Properties predicted by machine learning.

When a Gd₃Ru₂Ge₃(1 0 3) slab [Cmcm] is calculated with ML-r²SCAN, the electron work function is 3.56 eV. When an Y₃Mg₃Pt₂(101̄0) slab [P6̄2m] is calculated with ML-r²SCAN, the electron work function is 3.18 eV. When a Zr₂Si₃(1 0 0) slab [Pmmn] is calculated with ML-r²SCAN, the electron work function is 4.11 eV. When a Ti₂NiIr(1 0 0) slab [Fm3̄m] is calculated with ML-r²SCAN, the electron work function is 4.21 eV. We ran ML-r²SCAN on a Nd₄MgSe₃(1 0 0) slab [I4/mmm] and found that its electron work function is 2.98 eV. We ran ML-r²SCAN on the (010) surface of Hg8Mg7SbO16 [C2/m] and found that its electron work function is 3.77 eV. We ran ML-r2SCAN+rVV10 on the (01-11) surface of LuNb2 [P-3m1] and found that its electron work function is 3.83 eV. We ran ML-r²SCAN on the (11-20) surface of Sc6Si2N [P-3m1] and found that its electron work function is 3.06 eV. We ran ML-r²SCAN on a KPa₇(011̄5) slab [R3̄m] and found that its electron work function is 3.14 eV. We ran ML-r2SCAN+rVV10 on a CsTi₁₁Co₃Bi₁₂(1 1 2) slab [P4/mmm] and found that its electron work function is 3.90 eV. We ran ML-r²SCAN on a Mo₅Zn₆Pd(1 2 3) slab [Immm] and found that its electron work function is 4.68 eV. When a Mn₇Ga₁₄Fe₂₈Ag₂(1 0 0) slab [P1̄] is calculated with ML-r²SCAN, the electron work function is 4.36 eV.